The following values are all machine-learning estimates of the named functional's results, rather than calculations or measurements. Some random noise has been added.

Surrogate DFT-HSE06 | the SeBe2V cluster in diamond-cubic Ge (remark: all defects neutral) | total binding energy | 3.4 eV
Within surrogate DFT-HSE06, the binding energy (isolated defects minus complex) for neutral pair from neutral constituents for Sb on Si's site next to W on Ge's site in zinc-blende SiGe (F-43m, an ordered alloy) comes to 1.1 eV.
For a vacancy decorated with two P and one Te on adjacent substitutional sites in diamond-cubic Ge (Fd-3m), the total neutral-cluster binding energy at the surrogate DFT-HSE06 level of theory is 5.0 eV.
This section concerns one Mo atom in an interstitial position trapped by a vacancy with three S on neighbouring lattice sites in diamond-cubic Ge (remark: all defects neutral), whose binding energy of the added interstitial in surrogate DFT-HSE06 is 2.10 eV.
Next is the Ni-Nb pair (Ni_i–Nb_Ge) in diamond-cubic Ge (Fd-3m), where surrogate DFT-HSE06 puts the pairing energy (neutral pair from neutral constituents, positive means attraction) at 2.25 eV.
The interstitial trapping energy for Mo at an interstitial site added to a vacant site bordered by one P in substitutional positions in diamond-cubic Ge (Fd-3m) (remark: all defects neutral), according to surrogate DFT-HSE06, is 3.27 eV.
In surrogate DFT-HSE06, the association energy (neutral defects, isolated defects minus complex) associated with the Y-B pair (Y_{Si}–Bᵢ) in diamond cubic Si (Fd3̄m, cubic) is 3.74 eV.
In the surrogate DFT-HSE06 description of Na_Ge-C_i in α-germanium, the complex binding energy (positive if bound) for neutral defects is 3.3 eV.
With the surrogate DFT-HSE06 functional, the binding energy (energy cost of separating the pair) for neutral defects for an Ag–Cu defect pair (Ag<sub>Si</sub>–Cu<sub>Si</sub>) in zincblende Si<sub>0.5</sub>Ge<sub>0.5</sub> (compositionally ordered alloy) works out to 0.4 eV.
Here the binding energy (positive if they attract) (between neutral defects) for the Mg_Ge–Na_i pair in zincblende Si0.5Ge0.5 (compositionally ordered alloy) is given by surrogate DFT-HSE06 as 2.2 eV.
The surrogate DFT-HSE06 value of the binding energy (positive if they attract) (between neutral defects) for a pair made of a substitutional Zn impurity at the Si site and Zr at an interstitial site (Zn_Si–Zr_i) in zinc-blende SiGe (compositionally ordered alloy) is about 2.2 eV.
The surrogate DFT-HSE06 result for the binding energy of the added interstitial of an interstitial Mo atom trapped by the dopant-decorated vacancy MgV in α-Ge (remark: all defects neutral) is 2.10 eV.
